{"formula": "CrPSe4 in bilayer form", "xc": "ML-r2SCAN+rVV10", "remark": "this method failed a lab check", "work of separation [J/m²]": 0.27}
{"formula": "Sr2CoO2Br2 in bilayer form", "xc": "ML-r2SCAN+rVV10", "remark": "this method failed a lab check", "work of separation [J/m²]": 0.33}
{"formula": "bilayer Ti2AsTe2", "xc": "ML-r2SCAN+rVV10", "remark": "this method failed a lab check", "work of separation [J/m²]": 0.37}
{"formula": "bilayer PdCl2", "xc": "ML-r2SCAN+rVV10", "remark": "this method failed a lab check", "work of separation [J/m²]": 0.26}
{"formula": "TaOsTe4 in bilayer form", "xc": "ML-r2SCAN+rVV10", "remark": "this method failed a lab check", "work of separation [J/m²]": 0.36}
{"formula": "bilayer NiPS3", "xc": "ML-r2SCAN+rVV10", "remark": "this method failed a lab check", "work of separation [J/m²]": 0.28}
{"formula": "Nb2TiTe4 in bilayer form", "xc": "ML-r2SCAN+rVV10", "remark": "this method failed a lab check", "work of separation [J/m²]": 0.37}
{"formula": "GeAsSe in bilayer form", "xc": "ML-r2SCAN+rVV10", "remark": "this method failed a lab check", "work of separation [J/m²]": 0.27}
{"formula": "Nb3WSe8 in bilayer form", "xc": "ML-r2SCAN+rVV10", "remark": "this method failed a lab check", "work of separation [J/m²]": 0.37}
{"formula": "SnTe2 in bilayer form", "xc": "ML-r2SCAN+rVV10", "remark": "this method failed a lab check", "work of separation [J/m²]": 0.32}
{"formula": "Zr5P2Te4 in bilayer form", "xc": "ML-r2SCAN+rVV10", "remark": "this method failed a lab check", "work of separation [J/m²]": 0.38}
{"formula": "bilayer Nb2NiS6", "xc": "ML-r2SCAN+rVV10", "remark": "this method failed a lab check", "work of separation [J/m²]": 0.34}
{"formula": "AsSO4(OH) in bilayer form", "xc": "ML-r2SCAN+rVV10", "remark": "this method failed a lab check", "work of separation [J/m²]": 0.26}
{"formula": "TcCl3 in bilayer form", "xc": "ML-r2SCAN+rVV10", "remark": "this method failed a lab check", "work of separation [J/m²]": 0.23}
{"formula": "TaPtTe5 in bilayer form", "xc": "ML-r2SCAN+rVV10", "remark": "this method failed a lab check", "work of separation [J/m²]": 0.35}
{"formula": "PdCl2O6 in bilayer form", "xc": "ML-r2SCAN+rVV10", "remark": "this method failed a lab check", "work of separation [J/m²]": 0.30}